Machine-learning estimates, not calculations

With ML-predicted HSE06, we obtain for the Be_C substitutional defect immediately neighbouring Mn at a site normally held by C in C (Fd-3m) a reaction energy gain for Be_C(-1) + Mn_C(+1) → Be_C–Mn_C(0) of 4.32 eV. With estimated HSE06, we obtain for substitutional Ge on the Ga sublattice paired with Si replacing a Ga atom in zinc-blende GaAs a binding energy (positive if they attract) (between neutral defects) of -0.29 eV.